Within ML-r²SCAN, ScSe3 in R-3m is found to have a Debye temperature of the mean phonon frequency of 278 K. Within ML-r²SCAN, DyWO4Cl in C2/m is found to have a Debye temperature of the mean phonon frequency of 634 K.